{"compound": "Pnma YAlO3(001) on a 4H SiC(11-20) substrate", "method": "ML-r2SCAN+rVV10", "remark": "this method failed a lab check", "work of separation per unit area [J m-2]": 3.19}